# ML estimates for possibly hypothetical materials (not first-principles results)

ML-HSE06 run on Ba3Ca2Pa7Ga7O33 [P61, #169] finished: estimated band gap = 4.95 eV